Machine-learning estimates, not calculations

According to surrogate r2SCAN+rVV10, SmSI(0001) grown on Al4C3(0001) has a work of separation W_sep of 0.3 J m-2.
According to surrogate r2SCAN+rVV10, I4/mcm CoSn2(100) on P-3m1 Ni2In3(10-10) has a work of separation W_sep of 2.1 J m-2.
According to surrogate r2SCAN+rVV10, Ta2B(001) grown on MnPd(001) has a work of separation W_sep of 4.9 J m-2.
At the surrogate r2SCAN+rVV10 level, BaZnO2(10-10) grown on HfSiO4(100) shows a work of separation W_sep of 1.8 J m-2.
At the surrogate r2SCAN+rVV10 level, CaAg(001) grown on HfTe2(0001) shows a work of separation W_sep of 1 J m-2.
At the surrogate r2SCAN+rVV10 level, Cu(100) grown on InGaAs2(001) [zincblende (100)] (remark: this method failed a lab check: work of separation) shows a work of separation W_sep of 1.8 J m-2.
According to surrogate r2SCAN+rVV10, Pm-3m MgAu(100) on Fm-3m Au(111) has a work of separation W_sep of 2.6 J m-2.
At the surrogate r2SCAN+rVV10 level, NiSi2(110) grown on TiAl3(112) shows a work of separation W_sep of 2.6 J m-2.
According to surrogate r2SCAN+rVV10, Zn(0001)/MoN(10−11) (remark: this method has passed no lab check, and failed one on pairs that react) has a work of separation W_sep of 2.2 J m-2.
At the surrogate r2SCAN+rVV10 level, hexagonal C(0001) grown on Zn(0001) shows a work of separation W_sep of 0.4 J m-2.
According to surrogate r2SCAN+rVV10, I41md NbAs(103) on Cmmm Nb5B6(010) has a work of separation W_sep of 4 J m-2.
At the surrogate r2SCAN+rVV10 level, Fm-3m HgF2(111) on P-3m1 CaMg2Sb2(0001) shows a work of separation W_sep of 2 J m-2.
At the surrogate r2SCAN+rVV10 level, KO(010) grown on KDyS2(0001) shows a work of separation W_sep of 0.6 J m-2.
At the surrogate r2SCAN+rVV10 level, LaPb3(110) grown on Ta4N5(001) shows a work of separation W_sep of 1.5 J m-2.
At the surrogate r2SCAN+rVV10 level, Pm-3n Mo3Si(110) on Fm-3m Rb2O(110) (remark: this method failed a lab check: work of separation) shows a work of separation W_sep of 2 J m-2.
According to surrogate r2SCAN+rVV10, Co2B(101) grown on TmAu(100) has a work of separation W_sep of 3.8 J m-2.
According to surrogate r2SCAN+rVV10, V2AlC(0001) grown on Co2MnSn(111) has a work of separation W_sep of 5.2 J m-2.
According to surrogate r2SCAN+rVV10, La(001)/TiAl-ended Ti3AlC(111) (remark: this method has passed no lab check, and failed one on pairs that react) has a work of separation W_sep of 2.5 J m-2.
At the surrogate r2SCAN+rVV10 level, β-W(111) grown on GeSb2Te4(0001) (remark: this method failed a lab check: work of separation) shows a work of separation W_sep of 3.1 J m-2.
At the surrogate r2SCAN+rVV10 level, FePt(101) grown on Ta5Ge3(110) shows a work of separation W_sep of 4 J m-2.
At the surrogate r2SCAN+rVV10 level, Au(110) grown on Zr5Al3C(10-11) shows a work of separation W_sep of 3.8 J m-2.
At the surrogate r2SCAN+rVV10 level, AlB2-type YSi2(11-20) grown on Pt2Te3(0001) shows a work of separation W_sep of 0.7 J m-2.
At the surrogate r2SCAN+rVV10 level, BaNbO3(100) grown on Y2C3(100) shows a work of separation W_sep of 2.1 J m-2.
According to surrogate r2SCAN+rVV10, Pmmn Ag3Sn(001) on P4/nmm ZrSiS(001) has a work of separation W_sep of 0.6 J m-2.